VPd2/GaN(10-10) interface by ML-r²SCAN with HSE06 band edges (remark: this method failed a lab check) → Schottky barrier Φ_n 0.9 eV
monolayer MoSe2 on CoSi2(110) by ML-r²SCAN+rVV10 with HSE06 band edges (remark: this method failed a lab check) → Schottky barrier Φ_n 0.7 eV
amorphous B55Sn40Mo5 oxide by ML-r²SCAN+rVV10 (remark: a learned potential made the glass) → ΔE_form -2.1 eV/atom
AgBiSCl2 (Cmcm, orthorhombic), O-on-Cl substitution, in the growth limit that most favours this defect by ML-r²SCAN with HSE06 band edges (remark: further charges may be stable) → formation energy (E_F = E_g/2) 0.9 eV